Surrogate-model predictions for real and hypothetical materials (not calculations)

trigonal ordered Cs0.25K0.5Rb0.25LiTe (P3m1, no. 156)
functional: ML-r2SCAN
low-frequency dielectric constant: 8.1

Na3CeSb2 (P-3m1)
functional: ML-r2SCAN and HSE06
low-frequency dielectric constant: 21.7

monoclinic FeGe2O7Pr (P21/c, no. 14)
functional: ML-r2SCAN+U and HSE06
low-frequency dielectric constant: 11.9

CrZrVO6 (P42nm)
functional: ML-r2SCAN+U and HSE06
low-frequency dielectric constant: 67